## (31-1)-oriented Mg3Ga4O9 surface (C2/m), from the bulk band edges
ML-r²SCAN results
ionization potential (IP): 6.4 eV

## (111)-oriented PbO surface (Cmcm), from the bulk band edges
ML-r²SCAN+rVV10 results
ionization potential (IP): 5.0 eV

## (10-10)-oriented Y3MgIrSe7 surface (P63), from the bulk band edges
ML-HSE results
ionization potential (IP): 5.6 eV

## (010)-oriented CaAg2TiS4 surface (I222), from the bulk band edges
ML-HSE results
ionization potential (IP): 5.5 eV

## (101)-oriented Ba(BrO3)2 surface (C2/c), from the bulk band edges
ML-r²SCAN+U results
ionization potential (IP): 7.5 eV

## TiOCl3 (P21), (110) surface, from the bulk band edges
ML-r²SCAN results
ionization potential (IP): 8.2 eV

## (100)-oriented Y2CdS4 surface (Cmc21), from the bulk band edges
ML-r²SCAN results
ionization potential (IP): 6.0 eV

## BeSiAsP (Cc), (010) surface, from the bulk band edges
ML-r²SCAN results
ionization potential (IP): 5.5 eV

## PtGa2O5 (C2/m), (10-1) surface, from the bulk band edges
ML-HSE results
ionization potential (IP): 7.6 eV

## BaNa4MgP4O14 (C2/m), (001) surface, from the bulk band edges
ML-HSE results
ionization potential (IP): 6.9 eV

## (001)-oriented CsCaBr3 surface (Pnma), from the bulk band edges
ML-r²SCAN+rVV10 results
ionization potential (IP): 7.2 eV

## (11-1)-oriented C4H6DyFO6 surface (C2/m), from the bulk band edges
ML-r²SCAN+rVV10 results
remark: 4f levels left out
ionization potential (IP): 7.4 eV

## (-131)-oriented KAg3Pd2O6 surface (P1), from the bulk band edges
ML-r²SCAN results
ionization potential (IP): 4.9 eV

## (11-24)-oriented ZrW2O8 surface (P-31c), from the bulk band edges
ML-r²SCAN results
ionization potential (IP): 9.3 eV

## (10-10)-oriented La3NiInS7 surface (P63), from the bulk band edges
ML-HSE results
ionization potential (IP): 6.3 eV

## (010)-oriented CuTaWO7 surface (P1), from the bulk band edges
ML-HSE results
ionization potential (IP): 8.5 eV

## BiGaO2(CO3) (P21/c), (10-1)-oriented surface, from the bulk band edges
ML-r²SCAN results
ionization potential (IP): 7.2 eV

## (21-3)-oriented In4SeS3 surface (Pm), from the bulk band edges
ML-r²SCAN results
ionization potential (IP): 5.7 eV

## (010)-oriented NaLiGe4O9 surface (Pca21), from the bulk band edges
ML-HSE results
ionization potential (IP): 8.7 eV

## (11-1)-oriented Zn2V2O7 surface (C2/c), from the bulk band edges
ML-r²SCAN results
ionization potential (IP): 7.5 eV

## (001)-oriented Na2RuO4 surface (P21/c), from the bulk band edges
ML-HSE results
ionization potential (IP): 5.5 eV

## (010)-oriented BaBi2In4O10 surface (P-1), from the bulk band edges
ML-r²SCAN results
ionization potential (IP): 5.6 eV

## (101)-oriented AgAl2HO3 surface (Immm), from the bulk band edges
ML-HSE results
ionization potential (IP): 6.1 eV

## RbAg3Se2 (C2/m), (20-1) surface, from the bulk band edges
ML-r²SCAN+rVV10 results
ionization potential (IP): 4.3 eV